Machine-learning estimates, not calculations

crystal	theory	remark	result
Pd3Te2(021) (Cmcm)/TaRu(111) (P4/mmm) interface	estimated r2SCAN+rVV10	-	work of separation per unit area 3.52 J m-2
RuO2(100) (P42/mnm)/BaSiF6(11-20) (R-3m) interface	estimated r2SCAN+rVV10	this method failed a lab check: work of separation	work of separation per unit area 0.3 J m-2
WC(11-20) (P-6m2)/NbRh3(100) (Pm-3m) interface	estimated r2SCAN+rVV10	-	work of separation per unit area 4.84 J m-2
Sm2O2Te(103) (I4/mmm)/PbBrF(001) (P4/nmm) interface	estimated r2SCAN+rVV10	-	work of separation per unit area 0.5 J m-2
DyH2(111) (Fm-3m)/InSe(0001) (R3m) interface	estimated r2SCAN+rVV10	this method failed a lab check: work of separation	work of separation per unit area 0.77 J m-2
Pt(110) (Fm-3m)/Sr3SiO(010) (Pnma) interface	estimated r2SCAN+rVV10	this method failed a lab check: work of separation	work of separation per unit area 2.57 J m-2
SrMg(100) (Pm-3m)/AgGaSe2(101) (I-42d) interface	estimated r2SCAN+rVV10	this method failed a lab check: work of separation	work of separation per unit area 1.77 J m-2
YGa2(10-11) (P6/mmm)/PtTe2(0001) (P-3m1) interface	estimated r2SCAN+rVV10	-	work of separation per unit area 0.95 J m-2
Pnma Bi2S3(100) on I-42d MgGeP2(110)	estimated r2SCAN+rVV10	-	work of separation per unit area 0.61 J m-2
Co2FeGa(100) (Fm-3m)/CoPt(001) (P4/mmm) interface	estimated r2SCAN+rVV10	-	work of separation per unit area 4.95 J m-2
Fm-3m DyH2(110) on P-3m1 Li2CeP2(0001)	estimated r2SCAN+rVV10	this method failed a lab check: work of separation	work of separation per unit area 1.01 J m-2
MoO2(100) (P42/mnm)/Sr2Ge(100) (Pnma) interface	estimated r2SCAN+rVV10	this method failed a lab check: work of separation	work of separation per unit area 1.48 J m-2
Mo3B2(201) (P4/mbm)/ZrTe2(0001) (P-3m1) interface	estimated r2SCAN+rVV10	-	work of separation per unit area 1.08 J m-2
GdScO3(100) (Pnma)/AlSb(110) (F-43m) interface	estimated r2SCAN+rVV10	-	work of separation per unit area 1.09 J m-2
Cd(0001) on a ZnO(10−10) substrate	estimated r2SCAN+rVV10	this method failed a lab check: a work of adhesion's change between two substrates	interface separation energy 0.88 J m-2
W(111) (Im-3m)/Ti3Al(10-10) (P63/mmc) interface	estimated r2SCAN+rVV10	-	work of separation per unit area 5.08 J m-2
Pd2B(110) (Pnnm)/Ti2Se(110) (Pnnm) interface	estimated r2SCAN+rVV10	-	work of separation per unit area 3.09 J m-2
Pt2Si(101) (I4/mmm)/KO(111) (Cmce) interface	estimated r2SCAN+rVV10	this method failed a lab check: work of separation	work of separation per unit area 0.66 J m-2
Ag(001) on a ZrN(110) substrate	estimated r2SCAN+rVV10	this method has passed no lab check, and failed one on pairs that react	interface separation energy 2.11 J m-2
PbTiO3(100) (P4mm)/CdF2(110) (Fm-3m) interface	estimated r2SCAN+rVV10	-	work of separation per unit area 1.44 J m-2
HfC(100) (Fm-3m)/MgO(100) (Fm-3m) interface	estimated r2SCAN+rVV10	this method failed a lab check: work of separation	work of separation per unit area 0.68 J m-2
NiSi2(111) (Fm-3m)/PbCl2(001) (Pnma) interface	estimated r2SCAN+rVV10	this method failed a lab check: work of separation	work of separation per unit area 0.48 J m-2
Pb(111) on a LiF(110) substrate	estimated r2SCAN+rVV10	this method failed a lab check: a work of adhesion's change between two substrates	interface separation energy 0.31 J m-2
NdCd(110) (Pm-3m)/LaCuOS(001) (P4/nmm) interface	estimated r2SCAN+rVV10	this method failed a lab check: work of separation	work of separation per unit area 2.16 J m-2
DyH2(110) (Fm-3m)/Li3N(10-10) (P6/mmm) interface	estimated r2SCAN+rVV10	this method failed a lab check: work of separation	work of separation per unit area 1.14 J m-2
P21/c MoO2(100) on P4/mmm FePt(100)	estimated r2SCAN+rVV10	-	work of separation per unit area 2.26 J m-2
LaPt2(100) (Fd-3m)/Ni3Ge(100) (Pm-3m) interface	estimated r2SCAN+rVV10	-	work of separation per unit area 3.64 J m-2
Pd2B(010) (Pnnm)/Ta2Ni(211) (I4/mcm) interface	estimated r2SCAN+rVV10	-	work of separation per unit area 4.61 J m-2
Pm-3m FeRh(110) on Fm-3m LaS(100)	estimated r2SCAN+rVV10	-	work of separation per unit area 1.78 J m-2
Sc2C(0001) (P-3m1)/TaIrTe4(001) (Pmn21) interface	estimated r2SCAN+rVV10	-	work of separation per unit area 1.78 J m-2
I4/mcm Ta2Si(101) on Ibam V6Si5(010)	estimated r2SCAN+rVV10	-	work of separation per unit area 4.1 J m-2
Mg(0001) on a MgWO4(−111) substrate	estimated r2SCAN+rVV10	this method failed a lab check: a work of adhesion's change between two substrates	interface separation energy 1.06 J m-2